{"compound": "Zn7Ni38Ag7SbMo16", "space_group": "Imm2, orthorhombic", "method": "ML-r2SCAN", "SOC-corrected cohesive energy [eV atom⁻¹]": 4.32}
{"compound": "Ba4OSe3", "space_group": "Pmm2, orthorhombic", "method": "ML-HSE06", "optical polarizability [Å³ per formula unit]": 34.1}
{"compound": "SrAu4Pt6", "space_group": "I-42m, tetragonal", "method": "ML-r2SCAN", "interband contribution to ε2 at 1.5 eV": 29.0}
{"compound": "MgMoAl2B8", "space_group": "P6/mmm", "method": "ML-r2SCAN", "lowest plasmon energy ħω_pl [eV]": 21.1}
{"compound": "Mn4ZnCo3Sn4O16", "space_group": "Cm, monoclinic", "method": "ML-r2SCAN+U", "ΔE to next VB (same spin) [eV]": 0.026}
{"compound": "Zr4In3", "space_group": "C2/m, monoclinic", "method": "ML-r2SCAN", "interband contribution to ε2 at 0.5 eV": 55}
{"compound": "LaScZn2Ga2", "space_group": "P-3m1, trigonal", "method": "ML-r2SCAN", "Fermi-level density of states [per eV per atom]": 0.482}
{"compound": "K3SbSe4", "space_group": "R3c", "method": "ML-r2SCAN", "elastic anisotropy index Aᵁ": 1.10}